Crystal, Symmetry, Case, Functional, Remark, Result
tetragonal ZrNi2Ga2, P4/nmm, -, ML-r2SCAN, -, plasma energy ħω_p (r2SCAN) 4.46 eV
amorphous Sc0.9Ta0.1O1.6 on InGaAs2, -, -, ML-r2SCAN with hybrid band edges, a learned potential made the glass; this method failed a lab check, ΔEc (Sc0.9Ta0.1O1.6 relative to InGaAs2) 2.74 eV
amorphous Si36Al25P24B15 oxide, -, -, ML-r2SCAN+rVV10, a learned potential made the glass, gravimetric density 2.30 g/cm3
"interface of Ga0.25Al0.75P with gallium arsenide, (001) orientation, at the in-plane lattice constant of GaP", -, -, ML-HSE06 + SOC, this method failed a lab check, ΔEc (GaAs relative to Al0.75Ga0.25P) 0.39 eV
Rb2La2PaSe6, C2/m, (131) surface, ML-r2SCAN+rVV10, -, surface energy γ 0.43 J/m²
monoclinic ordered AgAlTe0.5S1.5, C2, "vacant Te site (VTe), under the most favorable growth conditions for the defect", ML-r2SCAN+rVV10 with HSE06 band edges, further charges may be stable, defect formation energy at mid-gap 2.34 eV
P dissolved in Mo at 700 K, -, -, ML-r2SCAN, -, free energy of grain boundary segregation -1.78 eV
gold(111) on top of rock salt-structured potassium bromide (110), -, -, ML-r2SCAN+rVV10, this method failed a lab check, work of separation W_sep 0.44 J/m²
hexagonal tungsten diboride (0001)/monoclinic SrBi2O4(100) interface, -, -, ML-r2SCAN+rVV10, this method failed a lab check, work of separation W_sep 1.60 J/m²
In0.375Ga0.625As0.8125Sb0.1875/InAs0.375P0.625 on In0.5625Al0.4375P(001), -, -, ML-HSE06 + SOC, this method failed a lab check, ΔEc (InAs0.375P0.625 relative to In0.375Ga0.625As0.8125Sb0.1875) -0.02 eV
a-SiO2/MoO_x/a-HfO2, -, -, ML-r2SCAN, a learned potential made the glass; this method failed a lab check; the HfO2 is largely crystalline, threshold voltage shift -0.245 V
tetragonal LiMg2CoMn2O8, P43212, -, ML-r2SCAN+U, -, shear elastic modulus 79 GPa
orthorhombic CuMnIO6, Cmce, -, ML-r2SCAN, -, effective mass of a hole (m*h) 3.9 m_0
tetragonal PbTiO3, I4/m, interstitial Cu atom (Cu_i), ML-DD-RSH-CAM, further charges may be stable, (1+/0) thermodynamic transition level above the valence band edge 3.67 eV
Yb3Si5/AlGaSb2(001) metal-semiconductor junction, -, -, ML-r2SCAN with HSE06 band edges, this method failed a lab check, Schottky barrier to the conduction band 0.23 eV
PSe2F, P212121, -, ML-r2SCAN and r2SCAN+rVV10, -, ion-clamped dielectric constant 4.75
tetragonal MoB, I41/amd, -, ML-r2SCAN, -, estimated band-gap energy 0.00 eV
amorphous Al93Ca7 oxide, -, -, ML-r2SCAN+rVV10, a learned potential made the glass, Young modulus 148 GPa
"interface of β-Ga1.5Al0.5O3 with β-Al1.25In0.25Ga0.5O3, (010) orientation, at the in-plane lattice constant of β-Al0.25Ga1.75O3", -, -, an ML model of a dielectric-dependent hybrid + SOC, this method failed a lab check, ΔEc (β-Al1.25In0.25Ga0.5O3 relative to β-Al0.5Ga1.5O3) 0.25 eV
vanadium(110) on top of indium oxide (110) (bixbyite type), -, -, ML-r2SCAN+rVV10 with HSE06 band edges, -, Schottky barrier to the conduction band -0.62 eV
monoclinic AgIrPdPt3, Pm, -, ML-r2SCAN, -, plasma frequency 4.85 eV
a-Hf0.8La0.14Lu0.06O1.9, -, -, ML-r2SCAN, a learned potential made the glass, static relative permittivity εr 19.7
"interface of Ag0.5Na0.5NbO3 with lead titanate, (001) orientation, at the in-plane lattice constant of NdGaO3", -, -, an ML model of a dielectric-dependent hybrid + SOC, this method failed a lab check, ΔEv (Na0.5Ag0.5NbO3 relative to PbTiO3) -0.40 eV
tetragonal Cu2ZnGeS4, I-4, -, ML-r2SCANh, -, static εr 9.4
Mg2Sn2SbP3, C2, -, ML-r2SCAN+rVV10, -, "isotropic average of the lattice thermal conductivity tensor at 300 K without isotopic disorder (phonon Boltzmann equation, r2SCAN meta-GGA) 11.1 W/m-K"
cubic CeTh7Se16, F-43m, -, ML-r2SCAN, -, shear elastic modulus 30.6 GPa
tetragonal InRhVO6, P42nm, (110) surface, ML-r2SCAN, -, E_vac − EF 6.47 eV
cubic Sc3Ir4Pt8, Fm-3m, -, ML-r2SCAN, -, plasma frequency 3.68 eV
Nd12ScMg45, R-3m, (10-14) surface, ML-r2SCAN, -, E_vac − EF 3.34 eV
body-centered tetragonal In, -, dilute Ir dopant, ML-r2SCAN, -, heat of solution with respect to the pure elemental solute 0.75 eV
CuAu(101) on top of rock salt-structured strontium oxide (001), -, -, ML-r2SCAN+rVV10 with HSE06 band edges, -, Schottky barrier to the conduction band 2.77 eV
Ba4In6GaAs, Cm, -, ML-r2SCAN, -, estimated band-gap energy 0.00 eV